Surrogate-model predictions

compound  functional  remark  result
SrAg5(0001) [P6/mmm] on top of NdB6(111) [Pm-3m]  ML-r2SCAN+rVV10  -  interface separation energy 1.6 J/m²
YNi2(110) [Fd-3m] on top of VTc(110) [Pm-3m]  ML-r2SCAN+rVV10  -  interface separation energy 4.4 J/m²
NbIr(110) [P4/mmm] on top of BaO(100) [Fm-3m]  ML-r2SCAN+rVV10  this method failed a lab check: work of separation  interface separation energy 2.5 J/m²
PtIn2(111) [Fm-3m] on top of ZrN(100) [Fm-3m]  ML-r2SCAN+rVV10  -  interface separation energy 1.5 J/m²
Fm-3m Co2MnGa(110) on Pnma GdScO3(100)  ML-r2SCAN+rVV10  this method failed a lab check: work of separation  interface separation energy 2 J/m²
TbVO4(100) [I4_1/amd] on top of Cu2ZnSiS4(010) [Pmn2_1]  ML-r2SCAN+rVV10  -  interface separation energy 0.8 J/m²
TiW(110) [Fd-3m] [bcc (110)] on top of C(111) [Fd-3m]  ML-r2SCAN+rVV10  this method failed a lab check: work of separation  interface separation energy 6.7 J/m²
ZrNi3(0001) [P6_3/mmc] on top of RuB2(100) [Pmmn]  ML-r2SCAN+rVV10  -  interface separation energy 4.5 J/m²
Pd(111) on ThO2(110) (fluorite type)  ML-r2SCAN+rVV10  this method failed a lab check: a work of adhesion's change between two substrates  work of interfacial separation per unit area 1.4 J/m²
Pt3Sn(111) on ZrN(110) (rock salt type)  ML-r2SCAN+rVV10  this method has passed no lab check, and failed one on pairs that react  work of interfacial separation per unit area 3.4 J/m²
YGa2(10-11) [P6/mmm] on top of Zr3Te(101) [I-4]  ML-r2SCAN+rVV10  -  interface separation energy 2.3 J/m²
LuPd(110) [Pm-3m] on top of Zr(10-10) [P6_3/mmc]  ML-r2SCAN+rVV10  -  interface separation energy 2.8 J/m²